Values estimated by a neural network for real and hypothetical materials (not simulated directly):

CrZrMoO6 in P42nm, No. 102 (at 300 K) was studied in ML-r2SCAN+U, where its isotopically pure lattice thermal conductivity equals 7.1 W/(m·K).

Within ML-DFT (r2SCAN), K3LiTh2O6 in C2/c (at 300 K) is found to have an isotopically pure lattice thermal conductivity of 1.61 W/(m·K).

SrAl2Ti2O8 in P-3 was studied in ML-DFT (r2SCAN), where its direction-averaged phonon thermal conductivity of the isotopically pure crystal at 300 K from the Boltzmann transport equation with r2SCAN equals 4.8 W/(m·K).

hexagonal ErInO3 was studied in ML-DFT (r2SCAN), where its direction-averaged phonon thermal conductivity of the isotopically pure crystal at 300 K from the Boltzmann transport equation with r2SCAN equals 11.3 W/(m·K).

ThBi6PdRhO13 in Imma, No. 74 (at 300 K) was studied in ML-DFT (r2SCAN), where its isotopically pure lattice thermal conductivity equals 1.80 W/(m·K).

PtP2 in Pnnm (temperature: 300) was studied in ML-DFT (r2SCAN), where its direction-averaged phonon thermal conductivity of the isotopically pure crystal at 300 K from the Boltzmann transport equation with r2SCAN equals 83 W/(m·K).

Within ML-DFT (r2SCAN), Dy3O2I5 in Pnma, No. 62 (at 300 K) is found to have an isotopically pure lattice thermal conductivity of 1.02 W/(m·K).

Ba2HgTe3 in Pnma, No. 62 (temperature: 300) was studied in ML-r2SCAN+rVV10, where its direction-averaged phonon thermal conductivity of the isotopically pure crystal at 300 K from the Boltzmann transport equation with r2SCAN equals 0.64 W/(m·K).

BaTm2PdO5 in Pnma, No. 62 (temperature: 300) was studied in ML-DFT (r2SCAN), where its direction-averaged phonon thermal conductivity of the isotopically pure crystal at 300 K from the Boltzmann transport equation with r2SCAN equals 2.27 W/(m·K).

CsKAgSb in P21/m (temperature: 300) was studied in ML-r2SCAN+rVV10, where its direction-averaged phonon thermal conductivity of the isotopically pure crystal at 300 K from the Boltzmann transport equation with r2SCAN equals 0.71 W/(m·K).

Within ML-r2SCAN+rVV10, MnGe7Te8 in R3m, No. 160 (temperature: 300) is found to have a direction-averaged phonon thermal conductivity of the isotopically pure crystal at 300 K from the Boltzmann transport equation with r2SCAN of 2.21 W/(m·K).

PbFCl-type barium hydride bromide (at 300 K) was studied in ML-DFT (r2SCAN), where its isotopically pure lattice thermal conductivity equals 2.94 W/(m·K).

Dy4Ge2Bi2S11 in P-3c1, No. 165 was studied in ML-r2SCAN+rVV10, where its direction-averaged phonon thermal conductivity of the isotopically pure crystal at 300 K from the Boltzmann transport equation with r2SCAN equals 1.31 W/(m·K).

Sr4LaYInGaSe10 in P-1, No. 2 was studied in ML-r2SCAN+rVV10, where its direction-averaged phonon thermal conductivity of the isotopically pure crystal at 300 K from the Boltzmann transport equation with r2SCAN equals 0.91 W/(m·K).

Within ML-r2SCAN+rVV10, Ti3In8S10 in Fmm2, No. 42 (at 300 K) is found to have an isotopically pure lattice thermal conductivity of 0.48 W/(m·K).

Al2Te5 in Cc, No. 9 (at 300 K) was studied in ML-r2SCAN+rVV10, where its isotopically pure lattice thermal conductivity equals 2.14 W/(m·K).

Ca2MgTeO6 in P21/c was studied in ML-DFT (r2SCAN), where its direction-averaged phonon thermal conductivity of the isotopically pure crystal at 300 K from the Boltzmann transport equation with r2SCAN equals 6.1 W/(m·K).

Within ML-r2SCAN+rVV10, KAuS in P63/mmc, No. 194 is found to have a direction-averaged phonon thermal conductivity of the isotopically pure crystal at 300 K from the Boltzmann transport equation with r2SCAN of 2.01 W/(m·K).

Li4SrBi2 in R-3m, No. 166 was studied in ML-r2SCAN+rVV10, where its direction-averaged phonon thermal conductivity of the isotopically pure crystal at 300 K from the Boltzmann transport equation with r2SCAN equals 3.10 W/(m·K).

Within ML-r2SCAN+rVV10, PtGe3S8 in P3 (at 300 K) is found to have an isotopically pure lattice thermal conductivity of 13.8 W/(m·K).

Y2ScZrO5N in R3m, No. 160 (at 300 K) was studied in ML-DFT (r2SCAN), where its isotopically pure lattice thermal conductivity equals 8.9 W/(m·K).

AgCd2AlTe4 in I-42m, No. 121 was studied in ML-DFT (r2SCAN), where its direction-averaged phonon thermal conductivity of the isotopically pure crystal at 300 K from the Boltzmann transport equation with r2SCAN equals 2.26 W/(m·K).

Within ML-DFT (r2SCAN), magnesium orthosilicate in Imma, No. 74 is found to have a direction-averaged phonon thermal conductivity of the isotopically pure crystal at 300 K from the Boltzmann transport equation with r2SCAN of 20.9 W/(m·K).

GdIn3O6 in Pcca (at 300 K) was studied in ML-DFT (r2SCAN), where its isotopically pure lattice thermal conductivity equals 5.5 W/(m·K).